compound & symmetry & system & theory & ionization potential [eV] \\
\hline
monoclinic ZrHf2O6(010) & Cm & from the bulk band edges & ML-hybrid DFT (HSE06) & 7.50 \\
monoclinic Cd2In3Sn2Cl11(10-1) & Pm & from the bulk band edges & ML-r2SCAN+rVV10 & 6.03 \\
tetragonal Ca4Bi2O(110) & I4/mmm & from the bulk band edges & ML-r2SCAN+rVV10 & 2.60 \\
CaTi(PO4)2 & C2/c & (20-1) surface, from the bulk band edges & ML-hybrid DFT (HSE06) & 9.32 \\